Machine-learning estimates, not calculations

1. FeB(001) (Pnma)/Ca(100) (Fm-3m): ML-predicted r2SCAN+rVV10 work of separation 2.17 J/m²
2. KMgF₃(100) (Pm-3m)/SrZrO₃(001) (Pnma): ML-predicted r2SCAN+rVV10 work of separation 1.24 J/m²
3. Pm-3m ScPd3(111) on P63/mmc Ti2InN(0001): ML-predicted r2SCAN+rVV10 work of separation 4.32 J/m²
4. P4/mmm TaRu(101) on Pm-3m CoAl(100): ML-predicted r2SCAN+rVV10 work of separation 5.51 J/m²
5. W₅Si₃(100) (I4/mcm)/AlGaN₂(010) (Pmc2₁) [wurtzite (10-10)]: ML-predicted r2SCAN+rVV10 (remark: this method failed a lab check: work of separation) work of separation 1.91 J/m²
6. LuS(100) (Fm-3m)/ThGe(100) (Fm-3m): ML-predicted r2SCAN+rVV10 work of separation 1.3 J/m²
7. Ga(111) (Cmce)/Au(100) (Fm-3m): ML-predicted r2SCAN+rVV10 work of separation 2.25 J/m²
8. TaMoN(001) (P4/nmm)/Ga₃PO₇(11-20) (R3m): ML-predicted r2SCAN+rVV10 (remark: this method failed a lab check: work of separation) work of separation 2.18 J/m²
9. Ru(0001) (P6₃/mmc)/CdS(0001)B (P6₃mc): ML-predicted r2SCAN+rVV10 (remark: this method failed a lab check: work of separation) work of separation 2.7 J/m²
10. NbN(10-10) (P-6m2)/PdSi(111) (Pnma): ML-predicted r2SCAN+rVV10 work of separation 1.93 J/m²
11. Mg(0001)/WB(112) interface: ML-predicted r2SCAN+rVV10 (remark: this method has passed no lab check, and failed one on pairs that react) work of separation 2.37 J/m²
12. P-6m2 InSe(0001) on Fm-3m RbI(110): ML-predicted r2SCAN+rVV10 work of separation 0.18 J/m²
13. Pm-3m SrZrO3(110) on P-3m1 BaMg2Sb2(0001): ML-predicted r2SCAN+rVV10 work of separation 1.05 J/m²
14. PaN(100) (Fm-3m)/MgAl₂O₄(100) (Fd-3m): ML-predicted r2SCAN+rVV10 (remark: this method failed a lab check: work of separation) work of separation 2.22 J/m²
15. Pm-3m LaZn(100) on P-43m Cu3NbSe4(100): ML-predicted r2SCAN+rVV10 (remark: this method failed a lab check: work of separation) work of separation 1.85 J/m²
16. Cu(110) (Fm-3m)/RbSmO₂(0001) (R-3m): ML-predicted r2SCAN+rVV10 (remark: this method failed a lab check: work of separation) work of separation 0.44 J/m²
17. P63/mmc Ti2AlC(0001) on P63/mmc NbSe2(0001): ML-predicted r2SCAN+rVV10 work of separation 3.28 J/m²
18. Y₄C₅(110) (Pbam)/Hf₃Si₂(100) (P4/mbm): ML-predicted r2SCAN+rVV10 work of separation 3.34 J/m²
19. Fm-3m Pb(111) on Fd-3m LuIr2(110): ML-predicted r2SCAN+rVV10 work of separation 2.64 J/m²
20. P63/mmc MnBi(10-10) on P42/mnm CoF2(101): ML-predicted r2SCAN+rVV10 (remark: this method failed a lab check: work of separation) work of separation 0.91 J/m²
21. Ni₃Ge(110) (Pm-3m)/Al(111) (Fm-3m): ML-predicted r2SCAN+rVV10 work of separation 4.62 J/m²
22. Hf₅Si₃(10-10) (P6₃/mcm)/Rh(110) (Fm-3m): ML-predicted r2SCAN+rVV10 work of separation 5.86 J/m²
23. Cmcm Pd3S(001) on Im-3m Cr(100): ML-predicted r2SCAN+rVV10 work of separation 3.5 J/m²
24. CoAl(110)/β-silicon nitride-structured Si₃N₄(10−10) interface: ML-predicted r2SCAN+rVV10 (remark: this method failed its lab check) work of separation 2.11 J/m²